# Properties predicted by machine learning for materials that may not exist

Crystal	Symmetry	Case	Functional	Remark	Result
orthorhombic perovskite O$_{3}$PbZr	Pbam	substitutional Sr on the Zr site (Sr$_{\mathrm{Zr}}$)	an ML model of the study of a defect (r²SCAN, against HSE06's band edges)	further charges may be stable	defect formation enthalpy at mid-gap E$_{F}$ under the growth conditions most favourable to the defect 0.71 eV
NbFeSb half-Heusler	-	Eu on Sb's site, in the growth that favours it most	ML-r²SCAN with HSE06 band edges	further charges may be stable	defect formation energy E^f for a mid-gap Fermi level 3.20 eV
ZnBe2Se2S	Imm2	interstitial Se	an ML model of the study of a defect (r²SCAN+rVV10, against HSE06's band edges)	further charges may be stable	defect formation enthalpy at mid-gap E$_{F}$ under the growth conditions most favourable to the defect 3.30 eV
OsSi$_{2}$	Cmce	H interstitial defect (H$_{\mathrm{i}}$)	an ML model of the study of a defect (r²SCAN, against HSE06's band edges)	further charges may be stable	defect formation enthalpy at mid-gap E$_{F}$ under the growth conditions most favourable to the defect 1.42 eV